* orthorhombic Cd3SeS2 [Fdd2, #43]: ML-r2SCAN+rVV10 (remark: without LO-TO splitting) highest zone-center phonon 289 cm-1
* monoclinic C11H14BrNO3S [P21/c, #14]: ML-PBE0 (remark: without LO-TO splitting) highest zone-center phonon 3253 cm-1
* orthorhombic CdY2PtO6 [Pnma, #62]: ML-r²SCAN (remark: without LO-TO splitting) highest zone-center phonon 675 cm-1
* rhombohedral Sc2GeCl2 [R-3m, #166]: ML-r2SCAN+rVV10 (remark: without LO-TO splitting) highest zone-center phonon 319 cm-1
* monoclinic V7Cu8RhS16 [C2/m, #12]: ML-r2SCAN+rVV10 (remark: without LO-TO splitting) highest zone-center phonon 431 cm-1
* rhombohedral BaRaNb4O12 [R3m, #160]: ML-r²SCAN (remark: without LO-TO splitting) highest zone-center phonon 892 cm-1
* monoclinic SnMoO4 [C2, #5]: ML-r²SCAN (remark: without LO-TO splitting) highest zone-center phonon 901 cm-1
* monoclinic Na6U2Bi3Te3S8O8 [P21, #4]: ML-HSE06 (remark: without LO-TO splitting) highest zone-center phonon 762 cm-1
* orthorhombic As2Ca3 [P212121, #19]: ML-r2SCAN+rVV10 (remark: without LO-TO splitting) highest zone-center phonon 254 cm-1
* monoclinic K2Sn2O5 [C2/c, #15]: ML-r2SCAN+rVV10 (remark: without LO-TO splitting) highest zone-center phonon 707 cm-1
* tetragonal Sm4Al6O15 [I4/mmm, #139]: ML-r²SCAN (remark: without LO-TO splitting) highest zone-center phonon 868 cm-1
* monoclinic Li2Cu2TeO6 [C2/m, #12]: ML-r²SCAN (remark: without LO-TO splitting) highest zone-center phonon 669 cm-1
* cubic Be49C17N10 [F-43m, #216]: ML-r2SCANh (remark: without LO-TO splitting) highest zone-center phonon 1072 cm-1
* Gd3(YO3)2F3 [C2/c]: ML-r²SCAN (remark: without LO-TO splitting) highest zone-center phonon 609 cm-1
* trigonal AlGeAs [P3m1, #156]: ML-r²SCAN (remark: without LO-TO splitting) highest zone-center phonon 379 cm-1
* orthorhombic GdCaMn [Pnma, #62]: ML-r²SCAN (remark: without LO-TO splitting) highest zone-center phonon 203 cm-1
* tetragonal LiLa2Si5As3S2 [I-4m2, #119]: ML-r2SCAN+rVV10 (remark: without LO-TO splitting) highest zone-center phonon 497 cm-1
* cubic potassium auride [Fm-3m, #225]: ML-r2SCANh (remark: without LO-TO splitting) highest zone-center phonon 133 cm-1
* Ca2MnBi6S12 [Fmmm]: ML-r²SCAN (remark: without LO-TO splitting) highest zone-center phonon 304 cm-1
* Sr2Lu2In2GeO10 [P21/c]: ML-r²SCAN (remark: without LO-TO splitting) highest zone-center phonon 774 cm-1
* tetragonal Mg18Be3Zn2Te23 [I-4, #82]: ML-HSEsol (remark: without LO-TO splitting) highest zone-center phonon 397 cm-1
* TlBiTe2 [P63/mmc]: ML-r2SCAN+rVV10 (remark: without LO-TO splitting) highest zone-center phonon 130 cm-1
* hexagonal Cs2KAs [P63/mmc, #194]: ML-r2SCAN+rVV10 (remark: without LO-TO splitting) highest zone-center phonon 125 cm-1
* orthorhombic LaAgHf2N4 [Cmcm, #63]: ML-r²SCAN (remark: without LO-TO splitting) highest zone-center phonon 726 cm-1